Estimated by a model fitted to DFT

Task: estimate the surrogate HSE06 result for the Ca_Hf-Cu_Hf pair in Hf0.5Zr0.5O2 in hafnia's polar orthorhombic form, with Hf and Zr in alternate (001) planes.
Answer: complex binding energy, Ca_Hf(-2) + Cu_Hf(-1) → Ca_Hf–Cu_Hf(-3) 0.29 eV